These calculated values have been blurred a little, so none is exact

{"compound": "ZrHfO4", "space_group": "Pc", "system": "Si–N complex (Si_{Hf}–N_{O}), chemically ordered alloy", "method": "approximate HSE06 hybrid DFT", "remark": "N_O–Si_Hf(+4) has rearranged away from the named sites", "complex binding energy for (N_{O}–Si_{Hf}) (q = +4) formed from N_{O} (q = +4) + Si_{Hf} (q = 0) (positive if bound) [eV]": 3.04}
{"compound": "rutile SnO2", "system": "Sb–Ga complex (Sb_{Sn}–Ga_{Sn})", "method": "approximate HSE06 hybrid DFT", "complex binding energy for neutral pair from neutral constituents (positive if bound) [eV]": 3.16}
{"compound": "rhombohedral LaAlO3", "space_group": "R-3c", "system": "Si on Al's site next to a vacancy of La", "method": "approximate HSE06 hybrid DFT", "complex binding energy for (Si_{Al}–V_{La}) (q = -2) formed from Si_{Al} (q = +1) + V_{La} (q = -3) (positive if bound) [eV]": 0.49}
{"compound": "o-HfO2", "space_group": "Pca2_1", "system": "N–F complex (N_{O}–F_{O})", "method": "approximate HSE06 hybrid DFT", "complex binding energy for (F_{O}–N_{O}) (q = -2) formed from F_{O} (q = -1) + N_{O} (q = -1) (positive if bound) [eV]": 0.3}
{"compound": "hexagonal La2O3", "system": "O–Al complex (O_{i}–Al_{La})", "method": "approximate HSE06 hybrid DFT", "complex binding energy for (Al_{La}–O_{i}) (q = -2) formed from Al_{La} (q = 0) + O_{i} (q = -2) (positive if bound) [eV]": 0.39}
{"compound": "Si", "system": "Se–Ge complex (Se_{Si}–Ge_{Si})", "method": "approximate HSE06 hybrid DFT", "complex binding energy for (Ge_{Si}–Se_{Si}) (q = +2) formed from Ge_{Si} (q = 0) + Se_{Si} (q = +2) (positive if bound) [eV]": -0.02}
{"compound": "bixbyite In2O3", "space_group": "Ia-3", "system": "Ge on In's site next to Si on In's site", "method": "approximate HSE06 hybrid DFT", "complex binding energy for neutral pair from neutral constituents (positive if bound) [eV]": 0.68}
{"compound": "monoclinic ZrO2", "space_group": "P2_1/c", "system": "Ti–Sc complex (Ti_{Zr}–Sc_{Zr})", "method": "approximate HSE06 hybrid DFT", "remark": "the host may rearrange around Sc_Zr–Ti_Zr(+2); the host may rearrange around Sc_Zr(+1); the host may rearrange around Ti_Zr(+2)", "complex binding energy for Fermi level at the host's own trapped hole's level (positive if bound) [eV]": -0.1}